Estimated by a model fitted to DFT

P-62m CaAgAs(10-10) on Fm-3m CaSe(100) by ML-estimated r2SCAN+rVV10 => work of separation W_sep 0.86 J/m²
chromium dioxide (100) (P42/mnm) grown on trinickel phosphide (100) (I-4) by ML-estimated r2SCAN+rVV10 => work of separation W_sep 2.24 J/m²
Pm-3m PaIr3(100) on P63/mmc Cr2AlC(0001) by ML-estimated r2SCAN+rVV10 => work of separation W_sep 5.47 J/m²
indium monosulfide (010) (Pnnm) grown on barium tritelluride (100) (P-421m) by ML-estimated r2SCAN+rVV10 => work of separation W_sep 0.6 J/m²